Within an ML model of a dielectric-dependent hybrid + SOC, the β-Ga$_{1.5}$Al$_{0.5}$O$_3$–β-Al$_{0.75}$In$_{0.5}$Ga$_{0.75}$O$_3$ heterointerface on β-Al$_{0.25}$Ga$_{1.75}$O$_3$(010) (remark: this method failed a lab check) is found to have a hole barrier from the first layer into the second of 0.00 eV.

the β-Al$_{0.75}$In$_{0.5}$Ga$_{0.75}$O$_3$–β-Al$_{1.25}$In$_{0.25}$Ga$_{0.5}$O$_3$ heterointerface on β-Al$_{0.5}$Ga$_{1.5}$O$_3$(001) was studied in an ML model of a dielectric-dependent hybrid + SOC (remark: this method failed a lab check), where its hole barrier from the first layer into the second equals 0.38 eV.

Within an ML model of a dielectric-dependent hybrid + SOC, β-AlLu0.5Ga0.5O3/β-Al0.25In0.5Ga1.25O3 on β-AlIn0.5Ga0.5O3(−201) (remark: this method failed a lab check) is found to have a hole barrier from the first layer into the second of -0.34 eV.

the LaGaO$_3$–PbSn$_{0.75}$Zr$_{0.25}$O$_3$ heterointerface on Ba$_{0.5}$Pb$_{0.5}$SnO$_3$(001) was studied in an ML model of a dielectric-dependent hybrid + SOC (remark: this method failed a lab check), where its hole barrier from the first layer into the second equals -0.53 eV.

the β-AlGaO$_3$–β-Al$_{0.75}$In$_{0.5}$Ga$_{0.75}$O$_3$ heterointerface on β-Al$_{0.25}$Ga$_{1.75}$O$_3$(010) was studied in an ML model of a dielectric-dependent hybrid + SOC (remark: this method failed a lab check), where its hole barrier from the first layer into the second equals -0.07 eV.

Within an ML model of a dielectric-dependent hybrid + SOC, the KNbO$_3$–LaAlO$_3$ heterointerface on LSAT(001) (remark: this method failed a lab check) is found to have a hole barrier from the first layer into the second of 0.01 eV.

the β-In$_{0.25}$Al$_{0.75}$GaO$_3$–β-AlGaO$_3$ heterointerface on β-Al$_{0.25}$In$_{0.5}$Ga$_{1.25}$O$_3$(010) was studied in an ML model of a dielectric-dependent hybrid + SOC (remark: this method failed a lab check), where its hole barrier from the first layer into the second equals 0.02 eV.

SrHf0.75Ti0.25O3/LaScO3 on Sr0.5Pb0.5HfO3(001) was studied in an ML model of a dielectric-dependent hybrid + SOC (remark: this method failed a lab check), where its hole barrier from the first layer into the second equals -0.19 eV.

the β-Ga$_{1.25}$Al$_{0.75}$O$_3$–β-AlGa$_{0.5}$In$_{0.5}$O$_3$ heterointerface on β-Al$_{1.25}$In$_{0.5}$Ga$_{0.25}$O$_3$(010) was studied in an ML model of a dielectric-dependent hybrid + SOC (remark: this method failed a lab check), where its hole barrier from the first layer into the second equals 0.09 eV.

Within an ML model of a dielectric-dependent hybrid + SOC, β-Al0.25In0.25Ga1.5O3/β-Al0.75Ga1.25O3 on β-Al1.25In0.25Ga0.5O3(001) (remark: this method failed a lab check) is found to have a hole barrier from the first layer into the second of 0.09 eV.

the β-Al$_{1.5}$In$_{0.25}$Ga$_{0.25}$O$_3$–β-Al$_{0.5}$In$_{0.25}$Ga$_{1.25}$O$_3$ heterointerface on β-Al$_{0.75}$Ga$_{1.25}$O$_3$(010) was studied in an ML model of a dielectric-dependent hybrid + SOC (remark: this method failed a lab check), where its hole barrier from the first layer into the second equals -0.31 eV.

Within an ML model of a dielectric-dependent hybrid + SOC, SrZrO3/PbHfO3 on K0.5Ag0.5Ta0.5Nb0.5O3(001) (remark: this method failed a lab check) is found to have a hole barrier from the first layer into the second of -1.19 eV.